These calculated values have been blurred a little, so none is exact.

The valence band offset Ev(film) − Ev(substrate) for Fm-3m HfO2(111) on R-3m RbErS2(0001) (remark: 4f levels left out), according to approximate r2SCAN+rVV10 with HSE06 band edges, is about -4.63 eV.
The approximate r2SCAN+rVV10 with HSE06 band edges value of the valence band offset Ev(film) − Ev(substrate) for BaCu2O2(100) [I4_1/amd] on top of MgBe2N2(0001) [P-3m1] is about -0.23 eV.
Here the valence band offset Ev(film) − Ev(substrate) for CaAgP(10-10) [P-62m] on top of CaTiSiO5(100) [P2_1/c] is given by approximate r2SCAN+rVV10 with HSE06 band edges as 4.45 eV.
In approximate r2SCAN+rVV10 with HSE06 band edges, the valence band offset Ev(film) − Ev(substrate) associated with F-43m ZnS(111)A on R-3m YOF(0001) is 0.62 eV.
System: R-3m ScAlCO(11-20) on R-3m CsICl2(10-11); functional: approximate r2SCAN+rVV10 with HSE06 band edges; valence band offset Ev(film) − Ev(substrate): about 2.4 eV.
Evaluating the valence band offset Ev(film) − Ev(substrate) for As2Te3(201) [C2/m] on top of Sc2Te3(001) [Fddd] with approximate r2SCAN+rVV10 with HSE06 band edges gives -0.51 eV.
